Estimates, from a fitted model

Columns: ML-estimated tensile modulus [gigapascals]; ML-estimated Vickers hardness [gigapascals]; ML-estimated modulus of compression [GPa]
Bi$_{2}$Si$_{2}$O$_{7}$ 107, 6.5, 72
MnAl$_{0.9}$Ga$_{0.1}$ 190, 4.4, 109
Y$_{5}$Mg$_{5}$Fe$_{4}$Si$_{6}$Co$_{12}$ (P4/mmm) 167, 8.0, 118
Ti$_{0.83}$V$_{0.17}$C 468, 32, 247
Tm6Ti23 101, 2.2, 85
Ti$_{0.6}$Mn$_{2.4}$ 191, 8, 126
Sr$_{2}$PrNbO$_{6}$ (Fm$\bar{3}$m) 159, 6.5, 131
Ti$_{0.82}$Pd$_{0.18}$ 140, 3.0, 124
Tm$_{0.5}$Nd$_{0.5}$ 54, 0.54, 40.1
TiN$_{0.475}$C$_{0.475}$ 489, 28, 273
Sr$_{2}$LiErSi$_{2}$ 78, 3.3, 46.6
TmAs$_{5}$Pb$_{2}$O$_{12}$ 56, 2.9, 40.9
Ni$_{3}$Al$_{1.1}$C$_{1.62}$Au$_{0.18}$ 170, 6.1, 185
CdFe 108, 1.9, 89
Pt$_{0.86}$O$_{0.14}$ (Fm$\bar{3}$m) 174, 1.8, 270
Ta$_{1.57}$Mn$_{1.43}$ 293, 9, 205
Te$_{3}$PN 34.1, 1.8, 27.2
Mo2V8O9N 235, 12, 194
Ta$_{0.3}$Nb$_{0.7}$C$_{0.99}$ 487, 16, 312
Tc2Ge4N4O9 77, 6.9, 45.6
Ti$_{0.93}$V$_{0.07}$C 459, 31, 247
Ti$_{0.9}$Ta$_{0.1}$C 471, 30, 251
CdZr$_{4.98}$Hf$_{0.02}$N$_{10}$H$_{4}$ 169, 10, 149
Cu$_{2}$Al$_{0.02}$Ge$_{0.98}$S$_{3}$ 80, 3.5, 77